Surrogate-model predictions

When tetragonal TaRu(101)/cubic V3Si(100) is calculated with estimated r2SCAN+rVV10, the work per unit area to separate the interface into two free surfaces is 4.68 J/m^2. When Pnma IrGe(011) on P42/mnm TaO2(101) is calculated with estimated r2SCAN+rVV10, the work per unit area to separate the interface into two free surfaces is 2.01 J/m^2.